These calculated values have been blurred a little, so none is exact.

The approximate DFT-r2SCAN number for the solute–vacancy pair binding energy (negative = repulsive) of the vanadium–vacancy pair moving on the nickel sublattice in Ni is about -0.11 eV.
According to approximate DFT-r2SCAN, the solute–vacancy pair binding energy (negative = repulsive) for the tantalum–vacancy pair moving on the niobium sublattice in Nb equals about 0.01 eV.
Density functional theory with approximate DFT-r2SCAN puts the solute–vacancy pair binding energy (negative = repulsive) for the zirconium–vacancy pair moving on the molybdenum sublattice in Mo at 0.13 eV.
The approximate DFT-r2SCAN prediction for the solute–vacancy pair binding energy (negative = repulsive) of Al migration by the vacancy mechanism in Nb (Im-3m, bcc, on Nb's site, paired with a vacancy of Nb) is 0.4 eV.
[approximate DFT-r2SCAN] The solute–vacancy pair binding energy (negative = repulsive) for Ni migration by the vacancy mechanism in Mo (Im-3m, bcc, on Mo's site, paired with a vacancy of Mo) is about 0.2 eV.
Entry for the zinc–vacancy pair moving on the gold sublattice in Au: approximate DFT-r2SCAN solute–vacancy pair binding energy (negative = repulsive) = 0.04 eV.
For the solute–vacancy pair binding energy (negative = repulsive) for the tin–vacancy pair moving on the platinum sublattice in Pt, the approximate DFT-r2SCAN value is 0.3 eV.
With approximate DFT-r2SCAN, the solute–vacancy pair binding energy (negative = repulsive) for Ta migration by the vacancy mechanism in Ir (Fm-3m, fcc, on Ir's site, paired with a vacancy of Ir) is about -0.03 eV.
Using approximate DFT-r2SCAN, we find that the solute–vacancy pair binding energy (negative = repulsive) for the tantalum–vacancy pair moving on the titanium sublattice in Ti (P6$_{3}$/mmc, no. 194, hcp) is about 0.05 eV.
[approximate DFT-r2SCAN] The solute–vacancy pair binding energy (negative = repulsive) for Al migration by the vacancy mechanism in Ru (P63/mmc, hcp, on Ru's site, paired with a vacancy of Ru) is about 0.2 eV.
Question: For the molybdenum–vacancy pair moving on the platinum sublattice in Pt, what is the solute–vacancy pair binding energy (negative = repulsive) in approximate DFT-r2SCAN? Answer: 0.1 eV.
Result for the molybdenum–vacancy pair moving on the niobium sublattice in Nb, approximate DFT-r2SCAN level, solute–vacancy pair binding energy (negative = repulsive): 0.1 eV.
Using approximate DFT-r2SCAN, we find that the solute–vacancy pair binding energy (negative = repulsive) for Mg migration by the vacancy mechanism in Nb (Im-3m, bcc, on Nb's site, paired with a vacancy of Nb) is 0.33 eV.
Within approximate DFT-r2SCAN, the solute–vacancy pair binding energy (negative = repulsive) for the gold–vacancy pair moving on the silver sublattice in Ag comes to -0.02 eV.
When the niobium–vacancy pair moving on the gold sublattice in Au is treated with approximate DFT-r2SCAN, the solute–vacancy pair binding energy (negative = repulsive) is about 0.08 eV.
